Approximate values: calculated results with some random noise added.

Approximate HSE06 + SOC predicts the ΔSBH for electrons for substitutional C on Si site 2 (2 Ti, 2 Ge and 1 Si neighbors) in plane 1 of the amorphous Ti0.50(Si,Ge)0.50/Si0.5Ge0.5 interface (sample 13) to be 0.2 eV.
In the case of the sulfur-sulfur pair (S_{N}–S_{N}) in cubic boron nitride (BN) (F-43m, No. 216), the metastable charge-state transition level (2+/1+) referenced to the VBM from approximate HSE06 is about 5.24 eV.
For the grain-boundary segregation free energy ΔG_seg of a solid solution of sodium in gold at a temperature of 400 K, approximate r2SCAN yields about -0.2 eV.
At the approximate r2SCAN level, the charge-state transition level (0/1-) referenced to the VBM for the phosphorus-magnesium pair (P_{C}–Mg_{C}) in cubic diamond (carbon) is 2.94 eV.
When the vacancy-vacancy pair (V_{O}–V_{O}) in antiferrodistortive strontium titanium trioxide (remark: sensitive to the host's soft mode; the perfect host can distort, which the reference lacks; v_O–v_O(+4) may not be converged) is treated with approximate HSE06, the binding energy (positive means attraction) for E_F at midgap is -0.3 eV.
For a system consisting of Hf vacancy in HfSiO4 (I41/amd) (remark: the host may rearrange around v_Hf(+1)), the approximate HSE06 charge-state transition level (1+/0) under the CBM is 6.5 eV.
Note on a bilayer with MoSeTe on top of MoSi2N4 (remark: this method failed a lab check: barrier for holes): valence band discontinuity ΔE_v (positive if higher in MoSi2N4) with approximate r2SCAN+rVV10 with HSE06 band edges is -0.9 eV.
Modelling Sb substituting for Ge or Si at the Si0.5Ge0.5/Si(001) heterointerface (1.69×10¹⁴ atoms/cm²) (remark: the alloy is an ordered stand-in) with approximate HSE06, one finds that the energy for Si-site substitution in the third atomic layer of Si with respect to the main interfacial site is -0.04 eV.
Approximate HSE06 predicts the metastable charge-state transition level (0/1-) under the CBM for the fluorine-fluorine pair (F_{O}–F_{O}) in sinoite (disilicon dinitride oxide) to be about 1.77 eV.
When substitutional Mg on Ge or Si sites at the Ge/Si(111) interface (1.95×10¹⁴ atoms/cm²) is treated with approximate r2SCAN, the segregation energy from bulk Ge is about 0.06 eV.
Based on approximate r2SCAN+rVV10 with HSE06 band edges, the n-type Schottky barrier height for Cmc21 Al4CO4(110) with a R-3m PdCoO2(0001) overlayer (remark: this method failed a lab check: a barrier's change between two metals on one substrate) is estimated at 3.68 eV.
With the approximate r2SCAN functional, the upper limit on E_mig for 3D diffusion for diffusion of interstitial chlorine in rutile germanium(IV) oxide (P42/mnm, No. 136, q=-1) (remark: In r2SCAN a form with the displaced host atom further from the guest, or the host further rearranged, lies up to 0.3 eV below the lowest compact form) works out to about 0.68 eV.
Question: For a bilayer with In2Se3-up on top of BiTeI (remark: this method failed a lab check: barrier for holes), what is the valence band discontinuity ΔE_v (positive if higher in BiTeI) in approximate r2SCAN+rVV10 with HSE06 band edges? Answer: about 1.0 eV.
The substitutional impurity energy in the bulk of the silicon, referenced to the principal interfacial site for substitutional B on Ge or Si sites at the Ge/Si(111) interface (1.95×10¹⁴ atoms/cm²), according to approximate r2SCAN, is 0.51 eV.
This section concerns Sc on Zr's site next to Si on Zr's site in monoclinic ZrO2 (P21/c), whose binding energy (positive means attraction) for neutral pair from neutral constituents in approximate HSE06 is 0.52 eV.
Approximate r2SCAN predicts the minimum segregation energy for Be in Ni at 500 K to be -0.4 eV.
The table lists the approximate r2SCAN with hybrid band edges conduction band discontinuity ΔE_c (positive if higher in Sc0.7In0.3O1.5) for a-Sc0.7In0.3O1.5 on GaN (remark: a learned potential made the glass; this method failed a lab check: barrier for electrons) as about 0.74 eV.
Approximate HSE06 charge-state transition level (0/2-) under the CBM for F on O's site next to interstitial F in alpha-quartz SiO2 (P3221): 1.0 eV.
